Approximate values from a learned model (not calculations).

ML-r2SCAN+rVV10 run on Sr3Se2S (Cc) finished: elastic constant (C33) = 74 GPa
ML-DFT-r2SCAN run on tetragonal Ag₂Nb₂Mg (P4/mbm) finished: elastic constant (C33) = 158 GPa
ML-DFT-r2SCAN run on orthorhombic Pd₅RuY₆ (Cmmm) finished: elastic constant (C33) = 146 GPa
ML-DFT-r2SCAN run on K2PtF6 (P-3m1) finished: elastic constant (C33) = 53 GPa
ML-r2SCAN+rVV10 run on monoclinic P₆H₁₁Nb₃O₃ (P2₁) finished: elastic constant (C33) = 35 GPa
ML-DFT-r2SCAN run on orthorhombic rubidium iodate (RbIO₃) (Pmna) finished: elastic constant (C33) = 42 GPa
ML-r2SCAN+rVV10 run on triclinic C₁₀H₁₄MgN₄O₈ (P1̄) finished: elastic constant (C33) = 42 GPa
ML-DFT-r2SCAN run on tetragonal Mo₈Ni₁₀NbSc₂ (I4mm) finished: elastic constant (C33) = 327 GPa
ML-DFT-r2SCAN run on InAgSn3Ge3Pt8 (Cmmm) finished: elastic constant (C33) = 240 GPa
ML-r2SCAN+rVV10 run on NiBi3Pd (P4/m) finished: elastic constant (C33) = 106 GPa
ML-r2SCAN+rVV10 run on orthorhombic LaEuAlS₄ (Pnma) finished: elastic constant (C33) = 92 GPa
ML-DFT-r2SCAN run on tetragonal SnGa₃Au₄Ba₂ (P4̄m2) finished: elastic constant (C33) = 90 GPa
ML-DFT-r2SCAN run on tetragonal MoHf₂Ge₂ (P4/mbm) finished: elastic constant (C33) = 252 GPa
ML-DFT-r2SCAN run on orthorhombic Sc₂V (Fmmm) finished: elastic constant (C33) = 108 GPa
ML-DFT-r2SCAN run on monoclinic AlNdS₃ (Pm) finished: elastic constant (C33) = 108 GPa
ML-DFT-r2SCAN run on orthorhombic CaTi₂N (Cmcm) finished: elastic constant (C33) = 177 GPa